Formula & Space group & System & Functional & Result \\
\hline
Mn4OF6 & P2_12_12_1, No. 19 & - & ML-DFT (r2SCAN) & maximum k_t² 0.2 % \\
LaYPbGa & P-4m2, No. 115 & - & ML-DFT (r2SCAN) & resistivity–mean free path product along the worst axis 27 ×10⁻¹⁶ Ω m² \\
Zn3Fe(BO3)3 & R-3 & - & ML-r2SCAN+U & single-crystal elastic constant C12 125 GPa \\
NaCoTiO4 & P2_1/m, No. 11 & - & ML-r2SCAN shifted to the HSE06 gap & birefringence at 589 nm 0.3 \\
W2NiPt3 & C2/m & - & ML-DFT (r2SCAN) & mass density 19 g cm⁻³ \\
SrMg2In2N4 & Cm, No. 8 & - & ML-DFT (r2SCAN) & ratio of bulk modulus to shear modulus 1.9 \\
LaVO4 & I4_1/amd, No. 141 & T = 300 K & ML-DFT (r2SCAN) & percentage of the inverse lifetime of heat-carrying phonons due to four-phonon collisions 9 \\
Pb2Sr2Bi2O & P2_12_12_1, No. 19 & - & ML-r2SCAN+rVV10 & Debye temp. (from avg. phonon frequency) 213 K \\